Rough figures, taken from calculations and perturbed at random.

The (1+/1-) level's depth below the conduction band minimum obtained with approximate HSE06 for the H_{i}-O_{i} associate in c-In2O3 is about 0.30 eV.
Here the VBO (bottom layer − the top layer) for Ca(OH)2 on GeSe (remark: this method failed a lab check: barrier for holes) is given by approximate r²SCAN+rVV10 with HSE06 band edges as about 1.08 eV.
The approximate HSE06 + SOC number for the CBO (second layer − the first layer) of ZnSe/Zn0.8125Cd0.1875S0.3125Se0.6875, (001) orientation, at the in-plane lattice constant of GaAs is -0.36 eV.
Property: pair binding energy for neutral defects (isolated defects minus complex); system: the N_{Si}-C_{i} associate in Si; approximate HSE06 value: about 3.8 eV.
For the free energy of grain boundary segregation for copper in gold at 400 K, the approximate r2SCAN value is -0.08 eV.
The entry for a Σ11(332) grain boundary in Ir with Cl for its roomy atom and Cl for its tight atom records the approximate r²SCAN (VASP, on a learned potential's structure, cutoff ev: 450, mesh ang: 32) grain boundary segregation energy per defect as about -2.79 eV.
What does approximate r²SCAN with HSE06 band edges give for the ΦBn of TiPdGe on Si(111) (remark: this method failed its lab check)? 0.7 eV.
For the F_{O}-S_{O} associate in β-Ga2O3 (C2/m, no. 12), we find the approximate HSE06 pair binding energy for neutral defects (isolated defects minus complex) to be 0.35 eV.
The short answer is that the approximate r²SCAN (VASP, relaxed) segregation energy with respect to a bulk site for Se in a void of the film (site 1, with 4 Ti and 5 Si as neighbours) at a contact of amorphous Ti0.50Si0.50 on Si, sample 14 is -0.47 eV.
The approximate HSE06 prediction for the (0/1-) level relative to the valence band maximum of the B_{Al}-Si_{Al} associate in AlN is 5.61 eV.
